Estimates, from a fitted model

Each compound, then its ML-estimated band gap [electron-volts]
nickel cobalt sulfide Ni0.65Co0.35S2 is 0.36
CsCoS2 is 1.22
CaSeWO5F2 is 3.95
cubic osmium iridium selenide Os0.9Ir0.1Se2 (Pa-3, #205) is 1.04
BiSbYO4Br is 2.19
cerium beryllium tin arsenide CeBe2Sn2As5 is 0.54
Na2NiRb2C4N4O is 3.21
Cs3SBr is 3.65
BiBaPS4 is 2.27
indium gallium antimonide In0.1Ga0.9Sb is 0.63
NaInI3.95Br0.05O12 is 4.24
EuTmCuS0.9Se2.1 is 1.74
calcium thiosilicate (Ca2SiS4) is 3.70
indium cobalt fluoride In0.75Co0.25F3 is 4.15
cadmium zirconium sulfide CdZrS3 is 2.05
CsSnB3As2S11 is 2.47